ML-r2SCAN with HSE06 band edges predicts that Cu on Ga's site in CaGa2O4 [P21/c] (in the growth that favours it most) (remark: further charges may be stable) has a formation energy (EF = Eg/2) of 1.27 eV.
ML-r2SCAN with HSE06 band edges predicts that a tantalum-for-tin substitution (Ta_Sn) in cadmium metastannate (CdSnO3) [I4/mcm] (growth conditions giving the lowest defect formation energy) (remark: further charges may be stable) has a formation energy (EF = Eg/2) of -1.57 eV.